Predictions of a model fitted to DFT for possibly hypothetical materials (not calculations):

ML-PBEsol run on ZnSnSbAs in I2₁2₁2₁ finished: electrical resistivity at 300 K = 40.8 μΩ-cm
ML-r²SCAN run on SbNi₄P₂ in P4₂/mnm finished: electrical resistivity at 300 K = 32.4 μΩ-cm
ML-r²SCAN run on NaZn₃ in P6₃/mmc finished: electrical resistivity at 300 K = 12.9 μΩ-cm
ML-r²SCAN run on Er₃Pt₂Ga₃ in Cmcm finished: electrical resistivity at 300 K = 53 μΩ-cm
ML-r²SCAN run on CuCdAl in F4̄3m finished: electrical resistivity at 300 K = 4.9 μΩ-cm
ML-PBEsol with spin–orbit coupling run on NbVZn₂Fe₄ in P4/mmm finished: electrical resistivity at 300 K = 44.2 μΩ-cm
ML-r²SCAN run on Dy2CaSi2 in P4/mbm finished: electrical resistivity at 300 K = 55 μΩ-cm
ML-r²SCAN run on Y₂Ga₁₆Co₈Ni₃Os₇ in I4/mmm finished: electrical resistivity at 300 K = 43.7 μΩ-cm
ML-PBEsol with spin–orbit coupling run on Ta₂Ir in I4/mcm finished: electrical resistivity at 300 K = 68 μΩ-cm
ML-r²SCAN run on Sc₂MgGe₂ in P4/mbm finished: electrical resistivity at 300 K = 31.2 μΩ-cm
ML-PBEsol run on TcNiSi2 in C2 finished: electrical resistivity at 300 K = 75 μΩ-cm
ML-PBEsol run on PuCr₃ in Pm3̄m finished: electrical resistivity at 300 K = 54 μΩ-cm
ML-PBEsol with spin–orbit coupling run on BaSrPd in P3m1 finished: electrical resistivity at 300 K = 27.4 μΩ-cm
ML-PBEsol with spin–orbit coupling run on BaCaSb₄ in P2₁/m finished: electrical resistivity at 300 K = 92 μΩ-cm
ML-r²SCAN run on YPd2In in Fm-3m finished: electrical resistivity at 300 K = 23.0 μΩ-cm
ML-r²SCAN run on U2B7Os2Rh in I4mm finished: electrical resistivity at 300 K = 60 μΩ-cm
ML-PBEsol with spin–orbit coupling run on IrGa4Al in I4/mcm finished: electrical resistivity at 300 K = 81 μΩ-cm
ML-PBEsol run on Y₆Hf₂NbAl₇ in C2 finished: electrical resistivity at 300 K = 110 μΩ-cm
ML-PBEsol run on La₃AsO₂ in Immm finished: electrical resistivity at 300 K = 25.6 μΩ-cm
ML-r²SCAN run on Y₄LiSb₃ in R3̄m finished: electrical resistivity at 300 K = 52 μΩ-cm
ML-r²SCAN run on TlCu₆S₄ in I4/mmm finished: electrical resistivity at 300 K = 77 μΩ-cm
ML-r²SCAN run on MnZr₄S₈ in R3̄m finished: electrical resistivity at 300 K = 93 μΩ-cm
ML-r²SCAN run on PrPt₃Si in P4mm finished: electrical resistivity at 300 K = 16.3 μΩ-cm
ML-PBEsol with spin–orbit coupling run on Hf4SiN3 in Pm-3m finished: electrical resistivity at 300 K = 28.8 μΩ-cm